Properties predicted by machine learning (not simulated directly)

CuCrAs<sub>2</sub>S<sub>6</sub> in C2/c, Cr-site C (C<sub>Cr</sub>) / ML-HSE06 (remark: further charges may be stable) / (1+/0) CTL above the VBM: 0.68 eV
Er<sub>5</sub>(BO<sub>3</sub>)<sub>2</sub>F<sub>9</sub> in C2/c, vacant F site (Va<sub>F</sub>) / ML-HSE06 (remark: further charges may be stable; 4f levels left out) / (1+/0) CTL above the VBM: 6.07 eV
P in Cmce, S on P's site / ML-r²SCAN+rVV10 with HSE06 band edges (remark: further charges may be stable) / (1+/0) CTL above the VBM: 0.06 eV
Y<sub>3</sub>BiO<sub>3</sub> in C2/m, O-site F (F<sub>O</sub>) / ML-HSE06 (remark: further charges may be stable) / (1+/0) CTL above the VBM: 0.27 eV
AgAlSnTe4 in I-4, Mg on Ag's site / ML-r²SCAN with HSE06 band edges (remark: further charges may be stable) / (1+/0) CTL above the VBM: 1.25 eV
PdGeS3 in C2/m, S on Ge's site / ML-DD-RSH-CAM (remark: further charges may be stable) / (1+/0) CTL above the VBM: 1.28 eV
RbMg<sub>4</sub>P<sub>3</sub> in R-3m, vacant P site (Va<sub>P</sub>) / ML-DD-RSH-CAM (remark: further charges may be stable) / (1+/0) CTL above the VBM: 2.21 eV
CaGeO<sub>3</sub> (calcium metagermanate) in P-1, Ge-site W (W<sub>Ge</sub>) / ML-HSE06 (remark: further charges may be stable) / (1+/0) CTL above the VBM: 3.98 eV
In<sub>3</sub>GaN<sub>4</sub> in Cm, vacant N site (Va<sub>N</sub>) / ML-r²SCAN with HSE06 band edges (remark: further charges may be stable) / (1+/0) CTL above the VBM: 0.95 eV
Ge<sub>2</sub>SeS<sub>3</sub> in C2/m, vacant Se site (Va<sub>Se</sub>) / ML-DD-RSH-CAM (remark: further charges may be stable) / (1+/0) CTL above the VBM: 1.12 eV
Ba<sub>2</sub>ScTaO<sub>6</sub> in Fm-3m, vacant O site (Va<sub>O</sub>) / ML-r²SCAN with HSE06 band edges (remark: further charges may be stable) / (1+/0) CTL above the VBM: 4.18 eV
Mg<sub>2</sub>GeSiP<sub>4</sub> in I-4, Si-site As (As<sub>Si</sub>) / ML-r²SCAN with HSE06 band edges (remark: further charges may be stable) / (1+/0) CTL above the VBM: 1.62 eV
CdMgS<sub>2</sub> in Pmc2<sub>1</sub>, S on the Cd site (S<sub>Cd</sub>) / ML-r²SCAN with HSE06 band edges (remark: further charges may be stable) / (1+/0) CTL above the VBM: 0.93 eV
Be<sub>2</sub>SnSiAs<sub>4</sub> in I-4, Sn-site Eu (Eu<sub>Sn</sub>) / ML-HSE06 (remark: further charges may be stable) / (1+/0) CTL above the VBM: 0.11 eV
AgSbS<sub>3</sub> in R-3, vacant S site (Va<sub>S</sub>) / ML-DD-RSH-CAM (remark: further charges may be stable) / (1+/0) CTL above the VBM: 0.81 eV
Y<sub>2</sub>O<sub>2</sub>S (yttrium oxysulphide) in P-3m1, Y-site Zr (Zr<sub>Y</sub>) / ML-HSE06 (remark: further charges may be stable) / (1+/0) CTL above the VBM: 3.69 eV
Cu<sub>2</sub>HgSiS<sub>4</sub> in I-42m, Si-site P (P<sub>Si</sub>) / ML-HSE06 (remark: further charges may be stable) / (1+/0) CTL above the VBM: 1.55 eV
Ge<sub>2</sub>Si<sub>5</sub>As<sub>5</sub> in P2/m, As-site Se (Se<sub>As</sub>) / ML-HSE06 (remark: further charges may be stable) / (1+/0) CTL above the VBM: 1.25 eV
RbAg<sub>3</sub>S<sub>2</sub> in C2/m, S-site F (F<sub>S</sub>) / ML-HSE06 (remark: further charges may be stable) / (1+/0) CTL above the VBM: 1.09 eV
Sr2MgPdO5 in Cmc21, Pd on Mg's site / ML-HSE06 (remark: further charges may be stable) / (1+/0) CTL above the VBM: 1.51 eV
LaInO<sub>3</sub> (lanthanum indate) in Pnma, In-site Sn (Sn<sub>In</sub>) / ML-r²SCAN with HSE06 band edges (remark: further charges may be stable) / (1+/0) CTL above the VBM: 4.30 eV
LiCaSb in P3<sub>1</sub>, Li-site Al (Al<sub>Li</sub>) / ML-r²SCAN+rVV10 with HSE06 band edges (remark: further charges may be stable) / (1+/0) CTL above the VBM: 0.92 eV
ScSbSe<sub>3</sub> in R3m, native Se interstitial (Se<sub>i</sub>) / ML-r²SCAN+rVV10 with HSE06 band edges (remark: further charges may be stable) / (1+/0) CTL above the VBM: 0.06 eV
HfS2 in P-3m1, Nb on Hf's site / ML-HSE06 (remark: further charges may be stable) / (1+/0) CTL above the VBM: 0.97 eV